{"compound": "GdInO4Zn", "space_group": "Cmcm, orthorhombic", "system": "Sn_In", "method": "ML-DFT-HSE06", "remark": "further charges may be stable", "(1+/0) CTL above the VBM [eV]": 3.09}
{"compound": "bilayer TaSe2Br2", "method": "ML-r2SCAN+rVV10", "remark": "this method failed a lab check", "interfacial work of separation [J/m2]": 0.231}
{"compound": "LiMgNaO2", "space_group": "C2/m, monoclinic", "method": "ML-DFT-r2SCAN", "mh [m_0]": 4.4}
{"compound": "CaBe3Se4", "space_group": "P-62c", "system": "(10-10) surface", "method": "ML-DFT-r2SCAN", "E_surf [J/m2]": 0.42}
{"compound": "CoGe2La10Sc", "space_group": "Cm, monoclinic", "method": "ML-DFT-PBEsol", "bulk modulus [GPa]": 35.9}
{"compound": "B5LiN4O2", "space_group": "P-4m2, tetragonal", "method": "ML-DFT-r2SCAN", "remark": "without LO-TO splitting", "top zone-centre optical mode [cm^-1]": 1228}
{"compound": "BaSr3Fe6Ge8Ru2", "space_group": "R3m", "system": "(20-25) surface", "method": "ML-DFT-PBEsol", "work function φ [eV]": 3.58}
{"compound": "K3NiAt5", "space_group": "Cmcm", "method": "ML-DFT-r2SCAN", "remark": "without LO-TO splitting", "top zone-centre optical mode [cm^-1]": 181}